Machine-learning estimates, not calculations

We ran ML-predicted r2SCAN+rVV10 on F-43m InAs(100) on F-43m ZnTe(100) and found that its ideal work of separation (W_sep) is 2.24 J/m2.
We ran ML-predicted r2SCAN+rVV10 on monoclinic NbSb2(20-1) on top of rhombohedral As(0001) and found that its ideal work of separation (W_sep) is 0.59 J/m2.
We ran ML-predicted r2SCAN+rVV10 on orthorhombic Pd3B(010) on top of cubic LaMg(111) and found that its ideal work of separation (W_sep) is 3.61 J/m2.
We ran ML-predicted r2SCAN+rVV10 on cubic InTe(110) on top of hexagonal BN(0001) (remark: this method failed a lab check: work of separation) and found that its ideal work of separation (W_sep) is 0.32 J/m2.
We ran ML-predicted r2SCAN+rVV10 on cubic TiNiSn(110) on top of tetragonal CuInSe2(101) and found that its ideal work of separation (W_sep) is 1.76 J/m2.
We ran ML-predicted r2SCAN+rVV10 on Fm-3m NdTe(100) on Fm-3m ScB12(111) and found that its ideal work of separation (W_sep) is 2.33 J/m2.
We ran ML-predicted r2SCAN+rVV10 on a CoAl(110)/B-terminated ScB2(11−21) (aluminium diboride structure) stack (remark: this method has passed no lab check, and failed one on pairs that react) and found that its separation work is 4.1 J/m2.
We ran ML-predicted r2SCAN+rVV10 on cubic ScPt(110) on top of hexagonal MgB2(10-11) and found that its ideal work of separation (W_sep) is 2.45 J/m2.